# Neural-network predictions for known or invented materials (not simulated directly)

When GeCdAs₂O₈ [No. 119] is calculated with ML-r2SCAN shifted to the HSE06 gap, the long-wavelength index of refraction is 1.85.